Machine-learning estimates, not calculations

cubic niobium-tin (111)/trigonal SrZn<sub>2</sub>As<sub>2</sub> (0001) junction
functional: ML-r2SCAN+rVV10
remark: this method failed a lab check: work of separation
work of separation: 2.61 J/m²

lanthanum (001) coating on sinoite-type disilicon dinitride oxide (110)
functional: ML-r2SCAN+rVV10
remark: this method failed its lab check
work of separation: 2.53 J/m²

P63/mmc SrCuAs(0001) on P63/mmc MoS2(0001)
functional: ML-r2SCAN+rVV10
work of separation: 0.85 J/m²

Pnnm CuSe2(010) on F-43m BN(110)
functional: ML-r2SCAN+rVV10
remark: this method failed a lab check: work of separation
work of separation: 0.41 J/m²